Values estimated by a neural network for possibly hypothetical materials (not calculations).

formula, space group, functional, mean electron mass [m_e]
ordered Sr4GeTe2.5S2.5, R-3, ML-r2SCAN+rVV10, 0.66